{"formula": "Ba2Cu4Ni8H19", "sg": "P-1, triclinic", "xc": "ML-HSE06 hybrid DFT", "predicted bandgap [eV]": 0.00}
{"formula": "Zr", "sg": "P6/mmm, hexagonal", "case": "isolated Ge solute atom", "xc": "ML-r2SCAN meta-GGA", "ΔH_sol (elemental solute reference) [eV]": -1.08}
{"formula": "Hf3ThP4", "sg": "Cm, monoclinic", "xc": "ML-r2SCAN meta-GGA", "remark": "without LO-TO splitting", "highest phonon wavenumber at q = 0 (without LO–TO splitting) [1/cm]": 368}
{"formula": "CaPdGe2", "sg": "Immm, orthorhombic", "xc": "ML-r2SCAN meta-GGA", "predicted bandgap [eV]": 0.00}
{"formula": "junction between In0.4375Ga0.5625As and magnesium selenide grown on Al0.9375Ga0.0625As(001)", "xc": "ML-HSE06 + SOC", "remark": "this method failed a lab check", "valence band discontinuity ΔEv (positive if higher in In0.4375Ga0.5625As) [eV]": 1.89}
{"formula": "RaSrSnGeS6", "sg": "Cc, monoclinic", "xc": "ML-DD-r2SCANH with spin-orbit coupling", "predicted bandgap [eV]": 3.76}
{"formula": "MgAl2SiAs4", "sg": "I-42m, tetragonal", "case": "(103) facet", "xc": "ML-r2SCAN meta-GGA", "surface formation energy [J/m²]": 0.89}
{"formula": "iridium monosilicide (101)/zinc chloride (110)", "xc": "ML-r2SCAN+rVV10 with HSE06 band edges", "remark": "this method failed a lab check", "n-type Schottky barrier height [eV]": 2.33}